Nb₁₀Ba₂₂O₄₇ (P6₃) by ML-r2SCAN meta-GGA → ΔE to next CB 0.03 eV
N₁₄H₁₂S₆ (C2/c) by ML-r2SCAN+rVV10 → ΔE to next CB 0.01 eV
BaZn2Ti2O7 (Imm2) by ML-r2SCAN meta-GGA → ΔE to next CB 0.19 eV
C5H8Se12O5 (P-1) by ML-r2SCAN+rVV10 → ΔE to next CB 0.04 eV